Crystal, Functional, Remark, Work of separation [J/m²]
KMgF3(100)/Na3PaF8(001), ML-r2SCAN+rVV10, this method failed a lab check, 0.90
rhombohedral MoS2(0001)/ZrW2(111), ML-r2SCAN+rVV10, this method failed a lab check, 2.30